Estimates, from a fitted model

Columns: ML-estimated band gap [eV]; ML-estimated mean atomic volume [Å³]; ML-estimated heat conductivity [W/mK]; ML-estimated Debye temperature θ_D [kelvin]
Rb2MgSi5O12 [Ia-3d]: 7.1 13.95 1.87 514
Fe2ZnRuO6: 1.2 10.42 5.6 480
Na2Hg3Ge2Se8: 2.0 27.0 0.51 151
orthorhombic BrC4ClN2O2 [Pnma, No. 62]: 3.6 16.73 2.01 191
Cs4YbBr6: 3.1 42.1 0.58 123
ZrTi2O6: 3.5 10.95 3.50 622
Sn0.1Pb0.9Se0.9O0.1: 0.24 27.8 0.91 171
Ca0.9La2Ge0.1S4: 2.7 23.4 1.31 296